Estimated by a model fitted to DFT

## m-ZrO2, Be on Zr's site next to La on Zr's site
surrogate HSE06 results
binding energy for E_F pinned at the host's own trapped hole's level: 1.27 eV

## polar orthorhombic HfO2 in Pca21, Na occupying one Hf site adjacent to the Cu-on-Hf substitution
estimated HSE06 results
energy released by the reaction Cu_Hf(0) + Na_Hf(-1) → Cu_Hf–Na_Hf(-1): 1.43 eV

## θ-Al2O3, -1 state of As_O + V_O complex
estimated r2SCAN results
diffusion barrier: 4.17 eV

## 4H-SiC, first-neighbour pair formed by O on the C sublattice and F on the C sublattice
ML-predicted HSE06 results
remark: shallow levels aren't counted
+3/+2 charge-state transition energy above the VBM: 1.44 eV